Machine-learning estimates, not calculations

| formula | symmetry | system | theory | remark | result |
|---|---|---|---|---|---|
| monoclinic hafnia | - | Li in an interstitial position complexed with W replacing Hf | ML-DFT-HSE06 | shallow levels aren't counted | transition level above valence band (-2/-3) 5.55 eV |
| θ-Al2O3 | C2/m | Na on Al's site next to Na on Al's site | ML-predicted DFT-HSE06 | - | binding energy (positive if they attract) (Na_Al(-1) + Na_Al(-1) → Na_Al–Na_Al(-2)) 0.61 eV |
| IGZO | P2/m, monoclinic | O on the Zn site complexed with Ga on the In site, an ordered alloy | ML-predicted DFT-HSE06 | - | binding energy (positive if they attract) (Ga_In(0) + O_Zn(+2) → Ga_In–O_Zn(+2)) 0.14 eV |
| alpha-quartz SiO2 | P3221 | C on Si's site next to Ga on O's site | ML-predicted DFT-HSE06 | shallow levels aren't counted | transition level above valence band (+2/+1) 1.8 eV |
| beta-silicon nitride | - | Ca replacing Si complexed with C replacing N | ML-DFT-HSE06 | - | binding energy (positive if they attract) (C_N(0) + Ca_Si(0) → C_N–Ca_Si(0)) 1.59 eV |
| monoclinic zirconium dioxide | - | Re replacing Zr complexed with Cu replacing Zr | ML-DFT-HSE06 | shallow levels aren't counted | transition level below conduction band (+1/0) 2.83 eV |
| cubic gallium(III) phosphide | - | Ta replacing Ga complexed with F replacing P | ML-estimated DFT-HSE06 | shallow levels aren't counted | transition level above valence band (0/-1) 1.9 eV |
| β-gallium(III) oxide | C2/m, monoclinic | native Ga interstitial complexed with F replacing O | estimated DFT-HSE06 | shallow levels aren't counted | transition level above valence band (+4/+2) 3.04 eV |
| anatase TiO2 | I41/amd | Ca on Ti's site next to Se on O's site | surrogate DFT-HSE06 | - | binding energy (positive if they attract) (Ca_Ti(-2) + Se_O(+4) → Ca_Ti–Se_O(+2)) 1.23 eV |
| 4H-silicon carbide | P6₃mc, hexagonal | Sc replacing Si complexed with Pt replacing Si | ML-DFT-HSE06 | - | binding energy (positive if they attract) (Pt_Si(0) + Sc_Si(-1) → Pt_Si–Sc_Si(-1)) 0.2 eV |
| ordered Hf₀.₅Zr₀.₅O₂ | Pc, monoclinic | Na in an interstitial position complexed with Ta replacing Hf, an ordered alloy | surrogate DFT-HSE06 | - | binding energy (positive if they attract) (between neutral defects) 0.73 eV |
| zinc-blende indium(III) phosphide | F4̄3m, cubic | Zr replacing In complexed with N replacing P | surrogate DFT-HSE06 | - | binding energy (positive if they attract) (N_P(0) + Zr_In(+1) → N_P–Zr_In(+1)) 0.06 eV |
| CuAu-I ordered In₀.₅Ga₀.₅As | - | H in an interstitial position complexed with Ge replacing In, an ordered alloy | ML-predicted DFT-HSE06 | shallow levels aren't counted | transition level above valence band (+2/0) 0.43 eV |
| zinc-blende GaAs | F-43m | P on As's site next to Si on As's site | estimated DFT-HSE06 | - | binding energy (positive if they attract) (between neutral defects) 0.02 eV |
| cubic diamond (carbon) | - | Cl in an interstitial position complexed with a native C interstitial | ML-estimated DFT-HSE06 | - | binding energy (positive if they attract) (C_i(0) + Cl_i(0) → C_i–Cl_i(0)) 4.43 eV |
| zinc-blende gallium antimonide | F4̄3m, cubic | Co in an interstitial position complexed with K replacing Ga | surrogate DFT-HSE06 | - | binding energy (positive if they attract) (K_Ga(-2) + Co_i(+1) → K_Ga–Co_i(-1)) 0.67 eV |